These calculated values have been blurred a little, so none is exact.

The metastable E_CBM - E(−1/0) for an Al-on-Ti substitution complexed with a Mg-on-Ti substitution in rutile TiO2 (remark: sensitive to the host's soft mode), according to approximate hybrid DFT (HSE06), is 2.93 eV.
In this work, the metastable E_CBM - E(0/+1) for a H interstitial complexed with a H interstitial in h-BN (P63/mmc, No. 194) at the approximate hybrid DFT (HSE06) level is about 5.5 eV.
Within approximate hybrid DFT (HSE06), the metastable E_CBM - E(0/+1) for a Cl-on-O substitution complexed with a H interstitial in sapphire (Al2O3) comes to about 4.19 eV.
For the metastable E_CBM - E(+1/+2) for B on Si's site next to C on O's site in α-quartz SiO2 (P3221), the approximate hybrid DFT (HSE06) value is about 7.89 eV.
For the metastable E_CBM - E(−3/−2) of a Ti vacancy in anatase TiO2, approximate hybrid DFT (HSE06) yields 1.6 eV.
Q: What is the approximate hybrid DFT (HSE06) metastable E_CBM - E(−4/−3) for a Si-on-Hf substitution complexed with a Sr-on-Hf substitution in monoclinic HfO2 (remark: some electrons of Si_Hf–Sr_Hf(-4) may be the host's own)? A: -0.04 eV.
Question: For F on O's site next to a vacancy of Ti in rutile TiO2 (P42/mnm) (remark: sensitive to the host's soft mode; F_O–v_Ti can rearrange into a lower defect), what is the metastable E_CBM - E(−2/−1) in approximate hybrid DFT (HSE06)? Answer: 1.7 eV.
What does approximate hybrid DFT (HSE06) give for the metastable E_CBM - E(0/+1) of a F-on-O substitution complexed with a Mg-on-Hf substitution in baddeleyite-type HfO2 (remark: the host may rearrange around F_O–Mg_Hf(+1))? about 4.40 eV.
